Learned estimates of DFT results for known or invented materials (not calculations)

Calculations on C26H18Br4CuN4O2 (space group P-1) with ML-r²SCAN+rVV10 yield a valence-band hole effective mass of 11.5 m0.
With ML-r²SCAN, we obtain for OsMo on an amorphous Al2O3 substrate (remark: a learned potential made the glass; this method failed a lab check) an effective workfunction Φ_eff of 4.15 eV.